Properties predicted by machine learning for materials that may not exist.

ScRh contact to 4H-SiC(0001̄) by ML-r2SCAN with HSE06 band edges (remark: this method failed a lab check) => barrier height Φ_Bn 1.8 eV